Hg0.3125Mg0.6875S–Zn0.125Mg0.875S heterointerface (substrate: GaAs0.625Sb0.375(110)); ML-HSE06 + SOC; estimated Eg(first layer): 2.47 eV
Al0.3125Ga0.6875As/Al0.625Ga0.375As on GaAs(110); ML-HSE06 + SOC; estimated Eg(first layer): 1.73 eV
In0.75Ga0.25As–InSb0.1875P0.8125 heterointerface (substrate: InP(001)); ML-HSE06 + SOC; estimated Eg(first layer): 0.447 eV
GaAs0.5Sb0.5–In0.1875Al0.8125As heterointerface (substrate: MgSe0.375Te0.625(001)); ML-HSE06 + SOC; estimated Eg(first layer): 0.229 eV
CdS–Cd0.6875Mg0.3125Te heterointerface (substrate: CdTe(001)); ML-HSE06 + SOC; estimated Eg(first layer): 1.03 eV
GaP0.625Sb0.375–Ge0.96875Sn0.03125 heterointerface (substrate: InP(001)); ML-HSE06 + SOC; estimated Eg(first layer): 0.95 eV
In0.3125Ga0.6875As0.4375P0.5625/AlAs0.5625P0.4375 on Al0.375Ga0.625P(001); ML-HSE06 + SOC; estimated Eg(first layer): 1.57 eV
In0.75Al0.25As–In0.25Al0.75As0.375P0.625 heterointerface (substrate: Ge(110)); ML-HSE06 + SOC; estimated Eg(first layer): 0.81 eV
In0.875Al0.125P–In0.6875Al0.3125As heterointerface (substrate: InAs0.1875P0.8125(001)); ML-HSE06 + SOC; estimated Eg(first layer): 1.50 eV
GaSb/In0.1875Al0.8125As0.75Sb0.25 on InP(001); ML-HSE06 + SOC; estimated Eg(first layer): 0.66 eV
Si0.75Ge0.25–Zn0.875Mg0.125S0.125Se0.875 heterointerface (substrate: Ge(110)); ML-HSE06 + SOC; estimated Eg(first layer): 0.90 eV
In0.25Ga0.75P–Al0.4375Ga0.5625As heterointerface (substrate: GaAs(001)); ML-HSE06 + SOC; estimated Eg(first layer): 1.92 eV
GaAs0.6875Sb0.3125–Al0.375Ga0.625As heterointerface (substrate: GaAs(001)); ML-HSE06 + SOC; estimated Eg(first layer): 0.89 eV
GaAs0.1875Sb0.8125–In0.1875Al0.5625Ga0.25As0.4375Sb0.5625 heterointerface (substrate: In0.8125Ga0.1875P(001)); ML-HSE06 + SOC; estimated Eg(first layer): 0.65 eV
In0.5625Al0.0625Ga0.375As/Hg0.25Cd0.75S0.4375Se0.5625 on InP(110); ML-HSE06 + SOC; estimated Eg(first layer): 0.69 eV
Al0.375Ga0.625Sb–InAs heterointerface (substrate: GaSb(001)); ML-HSE06 + SOC; estimated Eg(first layer): 1.06 eV